| Formula | Symmetry | System | Method | Remark | Result |
|---|---|---|---|---|---|
| orthorhombic RbAs | P2<sub>1</sub>2<sub>1</sub>2<sub>1</sub> | - | ML-r2SCAN+rVV10 and r2SCAN | - | strongest infrared line 124 cm-1 |
| orthorhombic KAsV<sub>2</sub>O<sub>8</sub> | Pnma | - | ML-r²SCAN | - | r2SCAN gap without the coupling 2.94 eV |
| monoclinic Cu<sub>2</sub>ZrTe<sub>3</sub> | C2/m | F<sub>Te</sub> defect | ML-HSE | further charges may be stable | transition level below conduction band (+1/0) 0.06 eV |
| orthorhombic ordered HfAl<sub>1.5</sub>Ga<sub>1.5</sub> | Pmmn | - | ML-r²SCAN | - | reflectance (633 nm) 54.2 % |